Rough figures, taken from calculations and perturbed at random.

We consider a N(O)-Ta(Zr) pair in baddeleyite (ZrO2) (remark: N_O–Ta_Zr(+8) may not be converged), for which the approximate HSE metastable E_CBM - E(7+/8+) is 5.22 eV.
Entry for V(Ni)-mediated Mg(Ni) diffusion in Ni: approximate r²SCAN highest transition-state energy among solute hops = about 0.22 eV.
With approximate r²SCAN, the binding energy E_b for (Hf(Al)-Sc(Al))^{-} from Hf(Al)^{-} + Sc(Al)^{0} (energy released on pairing) for a Hf(Al)-Sc(Al) pair in AlN (aluminum nitride) is about 1.0 eV.
Evaluating the GB segregation energy E_seg per defect for the Mo Σ5(210) GB with interstitial O (site 1), interstitial S (site 2) and a vacancy (expanded site) in a 2× supercell with approximate r2SCAN (Ansatz, on a learned potential's structure, grain ang: 14, mesh ang: 32, relaxed ang: 10) gives -1.90 eV.
